Estimates, from a fitted model

ML-estimated highest phonon frequency [cm⁻¹]:
K3GaAs2O8 938
Ba2AlFeO5 (P63/mmc) 825
Hf0.21Zr0.79SiO4 1019
CuO2I 696
CsTlF2 217
Ti3GaC2 MAX phase 675
KCdPb2Br7 172
CuWS4 478
Cd0.4Sr0.6Cu2B2O6 1321
LaSi2Au 360
Ca2MgMoO6 803
GdAl3Bi4O12 788
Sr3PO4H3 2606
Bi2O5 699
Cs3La2I9 133
Na3Ba2VN4 783